Estimates, from a fitted model

# ML-estimated dielectric constant; ML-estimated enthalpy of formation [eV/atom]; ML-estimated band gap [eV]
Ba2EuVO6, 20.1 -3.24 3.16
Os2Sr6N6O, 16.2 -1.04 0.49
Cs2Ca2Si2O7, 9.0 -3.07 6.35
Ta2CuBa3O9, 26.9 -3.04 2.76
MgBi6S7Se3, 78 -0.49 0.70
MnTiGeO5, 23.5 -2.50 2.34
MgCu2Se6W, 9.7 -0.53 1.41
ZnNd2O4, 20.9 -3.17 4.10
Cd0.45Sr0.55O, 15.1 -2.28 3.12
WPbZrO6, 53 -2.50 3.36
La11H2Se3S18Br13, 11.2 -1.78 2.51
PbTi0.79Hf0.21O3, 138 -2.56 3.79
RbAlS2O6, 6.2 -2.07 6.53
Sr2Ge2NiO7, 9.1 -2.40 4.02
TaFe2ScO6, 21.2 -2.66 1.96
NbLaSr2O6, 32.7 -3.34 3.99
Pb0.84Cd0.16F2 [Fm-3m, No. 225], 26.5 -2.35 5.44
Li3TaAl0.057B0.019O4.115, 15.3 -2.76 4.94
AgGdCl4, 8.4 -1.96 4.52
Nd6SrH2B6Ge3O26, 12.5 -2.96 5.36
Ta2SnMgO8, 19.5 -2.84 4.48
Zr2LuLiO6, 24.0 -3.57 5.37
La4Bi2O9 [Pbcn], 24.4 -2.88 3.08
LuFeTe3, 19.8 -0.78 0.21